Estimates for ideal, clean interfaces

According to ML-predicted r2SCAN+rVV10, Fd-3m ZrW2 (111) deposited on P4/mmm TaRu (110) has a work of separation per unit area of 5.77 J/m².
According to ML-predicted r2SCAN+rVV10, Fm-3m LuS (100) deposited on P6/mmm LaGa2 (10-12) has a work of separation per unit area of 1.33 J/m².
According to ML-predicted r2SCAN+rVV10, MgTiO3 (0001) covered by Ga (010) (remark: this method failed a lab check: a work of adhesion's change between two substrates) has an interface separation energy of 0.69 J/m².
At the ML-predicted r2SCAN+rVV10 level, P6_3/mmc Tb (10-10) deposited on Pnma PtSi (101) shows a work of separation per unit area of 3.61 J/m².
At the ML-predicted r2SCAN+rVV10 level, Pm-3m LuPd (110) deposited on Fd-3m ZnGa2O4 (110) (remark: this method failed a lab check: work of separation) shows a work of separation per unit area of 3.03 J/m².
At the ML-predicted r2SCAN+rVV10 level, P6/mmm LaCu2 (0001) deposited on Fm-3m K2Te (111) (remark: this method failed a lab check: work of separation) shows a work of separation per unit area of 0.48 J/m².
According to ML-predicted r2SCAN+rVV10, Pnma Nb2C (201) deposited on Fm-3m NaBr (100) (remark: this method failed a lab check: work of separation) has a work of separation per unit area of 0.52 J/m².
At the ML-predicted r2SCAN+rVV10 level, Fd-3m LuRh2 (111) deposited on Fm-3m HfO2 (110) (remark: this method failed a lab check: work of separation) shows a work of separation per unit area of 2.19 J/m².
At the ML-predicted r2SCAN+rVV10 level, P4/mbm Hf3Si2 (110) deposited on R-3m PdCoO2 (01-12) shows a work of separation per unit area of 4.05 J/m².
At the ML-predicted r2SCAN+rVV10 level, P6_3/mmc BaNiO3 (10-10) deposited on P3_121 GaPO4 (10-10) shows a work of separation per unit area of 0.48 J/m².
According to ML-predicted r2SCAN+rVV10, C2/m Ni3Sn4 (100) deposited on I-42d CuGaS2 (101) (remark: this method failed a lab check: work of separation) has a work of separation per unit area of 1.48 J/m².
According to ML-predicted r2SCAN+rVV10, Pmmn CrSBr(001) on P42/mmc PtS(110) has a work of separation per unit area of 0.34 J/m².
At the ML-predicted r2SCAN+rVV10 level, P6_3/mmc Ti2AlN (0001) deposited on Fdd2 Sr3As4 (010) (remark: this method failed a lab check: work of separation) shows a work of separation per unit area of 2.94 J/m².
According to ML-predicted r2SCAN+rVV10, Fd-3m YNi2 (111) deposited on P6/mmm MgB2 (10-11) has a work of separation per unit area of 3.12 J/m².
According to ML-predicted r2SCAN+rVV10, LaInO3 (100) covered by Li (110) (remark: this method failed a lab check: a work of adhesion's change between two substrates) has an interface separation energy of 1.97 J/m².
According to ML-predicted r2SCAN+rVV10, P-42_1c Pd4Se (001) deposited on P-3m1 SrMg2As2 (0001) (remark: this method failed a lab check: work of separation) has a work of separation per unit area of 2.42 J/m².
At the ML-predicted r2SCAN+rVV10 level, I-42m Cu2HgSiTe4 (001) deposited on R-3m NaRhO2 (10-14) shows a work of separation per unit area of 0.86 J/m².
According to ML-predicted r2SCAN+rVV10, Pm-3m YbHg(111) on Fm-3m Xe(110) (remark: this method failed a lab check: work of separation) has a work of separation per unit area of 0.28 J/m².
According to ML-predicted r2SCAN+rVV10, Pm-3n Mo3Ga(100) on P63/mmc VP(10-10) has a work of separation per unit area of 3.79 J/m².
According to ML-predicted r2SCAN+rVV10, CoAl(110) on CaWO4(001) (scheelite structure) (remark: this method failed a lab check: a work of adhesion's change between two substrates) has an interface separation energy of 0.64 J/m².
At the ML-predicted r2SCAN+rVV10 level, Ibam Ti6Ge5 (010) deposited on Fd-3m YIr2 (100) shows a work of separation per unit area of 3.58 J/m².
According to ML-predicted r2SCAN+rVV10, Cmcm TiSi2 (001) deposited on I4_1/amd Sn (101) has a work of separation per unit area of 1.47 J/m².
According to ML-predicted r2SCAN+rVV10, P6_3/mmc WB2 (0001) deposited on Cmc2_1 WP2 (010) has a work of separation per unit area of 3.74 J/m².
According to ML-predicted r2SCAN+rVV10, Pm-3m YMg (100) deposited on P-31m SrSb2O6 (10-12) (remark: this method failed a lab check: work of separation) has a work of separation per unit area of 4.11 J/m².
According to ML-predicted r2SCAN+rVV10, Pm-3n W (111) deposited on Pnma MoGe2 (001) has a work of separation per unit area of 5.58 J/m².
According to ML-predicted r2SCAN+rVV10, Pnma GeSe (100) deposited on P-3m1 SnSe2 (0001) has a work of separation per unit area of 0.34 J/m².
According to ML-predicted r2SCAN+rVV10, Pnma PdSi(101) on I-42m Cu2CdGeTe4(001) (remark: this method failed a lab check: work of separation) has a work of separation per unit area of 1.11 J/m².
At the ML-predicted r2SCAN+rVV10 level, Pm-3m NdCd (111) deposited on Fm-3m Au (111) shows a work of separation per unit area of 2.71 J/m².
At the ML-predicted r2SCAN+rVV10 level, Fm-3m Pt (111) deposited on P-6m2 MoP (10-10) shows a work of separation per unit area of 4.08 J/m².
At the ML-predicted r2SCAN+rVV10 level, Fd-3m Bi2Ir2O7(111) on Fm-3m Cs2PtCl6(111) (remark: this method failed a lab check: work of separation) shows a work of separation per unit area of 0.86 J/m².
At the ML-predicted r2SCAN+rVV10 level, R-3m Sb (0001) deposited on P6_3/mmc Ti3Al (0001) shows a work of separation per unit area of 1.83 J/m².
According to ML-predicted r2SCAN+rVV10, Pm-3m NiAl (111) deposited on Pnma PdSi (101) has a work of separation per unit area of 3.24 J/m².